Estimates, from a fitted model

Columns: ML-estimated average atomic volume [Å^3]; ML-estimated thermal conductivity λ [W m⁻¹ K⁻¹]; ML-estimated polycrystalline Young's modulus [GPa]
BCoZr = 12.29 21.6 282
Pt2Ta5 = 17.09 7.8 278
I2O11Sb2Se = 15.13 2.04 61
Ce2(MoS4)3 = 23.4 1.54 44.3
tetragonal Ag2CsSe2 (space group I4/mmm) = 27.5 1.37 29.4
Ba6Sr4W3SeO21 = 15.71 1.17 102
Dy4Ga12W = 18.57 14.5 137
SrIn2Si2O8 = 13.16 2.38 121
KGe2As2P2H6O10 = 12.78 1.42 42.7
lithium trisulfide = 18.31 2.35 38.1
Cl2CuNa2O4S = 16.41 1.73 34.0
Sm3Ga0.96In0.04N0.92 = 22.9 14.8 136
Nb2O7Tl4 = 18.94 1.16 35.8
EuNaO5W = 13.60 3.24 120
Ba2NbO6Rh = 13.34 3.46 223
CdCs6I20Na3Sc3 = 42.5 0.422 18.2